ML-DFT (r2SCAN) gives Zr6AuTl [Pm-3, No. 200] an elastic shear modulus of 61 GPa.